# Estimates from a network trained on simulations for real and hypothetical materials (not first-principles results)

When the rhombohedral LaAlO3(11-20)/orthorhombic Ca2Si(011) interface, coincidence cell 3 is calculated with ML-r2SCAN+rVV10 with HSE06 band edges, the valence band lineup (LaAlO3 measured from Ca2Si) is -4.59 eV. When P21/c LaTaO4(100) on P41212 TeO2(101) is calculated with ML-r2SCAN+rVV10 with HSE06 band edges, the valence band lineup (LaTaO4 measured from TeO2) is -0.35 eV. We ran ML-r2SCAN+rVV10 with HSE06 band edges on the cubic NaCl(100)/rhombohedral BaSnF6(01-12) interface and found that its valence band lineup (NaCl measured from BaSnF6) is 3.18 eV. When the cubic AlAs(110)/tetragonal MnO2(101) interface is calculated with ML-r2SCAN+rVV10 with HSE06 band edges, the valence band lineup (AlAs measured from MnO2) is 0.90 eV.